Approximate values from a learned model

| Formula | Symmetry | Method | Remark | Result |
|---|---|---|---|---|
| tetragonal BaSrCa2Ni | No. 123 | ML-r2SCAN | - | reflectance at the dip 48.5 % |
| AuSn(0001)/RbLaO2(10-14) Schottky contact, lattice match 2 | - | ML-r2SCAN+rVV10 with HSE06 band edges | this method failed a lab check | φ_Bp 2.54 eV |